A fitted model's guesses for possibly hypothetical materials (not first-principles results).

SrCr2O7 (space group #225) | ML-HSE | estimated Eg 3.85 eV